Estimates, from a fitted model

# ML-estimated band gap energy [electronvolts]; ML-estimated Debye temperature Θ_D [kelvins]; ML-estimated formation enthalpy [eV atom⁻¹]; ML-estimated polycrystalline Young's modulus [GPa]
Nb3NiO8 | 2.73 510 -2.62 203
SrLi0.4Tl0.6PS4 | 3.06 230 -1.14 39.9
Te0.95B0.05S2 | 1.82 170 0.00 23.2
Tl0.028Ga0.972N | 3.01 600 -0.67 270
Cu2Si0.8Ge0.2S3 | 2.23 350 -0.53 91
WS1.98O0.02 | 2.07 250 -0.89 102
ClMnS3 | 2.23 230 -0.64 33.0
Na4Nb2S11 (#29) | 2.18 250 -0.96 31.9
Na0.2Li0.8NbO3 | 3.65 530 -2.75 158
O4ScTa | 5.13 510 -3.52 228
KBa0.2Sr3.8B3O9 | 5.30 370 -3.04 77
Sr2CaN2 | 1.82 320 -0.79 76
BaRe0.99Mn0.01H9 | 3.30 270 -0.24 39.5
Zn0.9Ga0.1Nb0.06S0.94 | 2.39 330 -0.97 79
PbI1.8O0.2 | 2.18 100 -0.67 21.2
Eu2OS6Si2Zn | 2.60 290 -1.74 66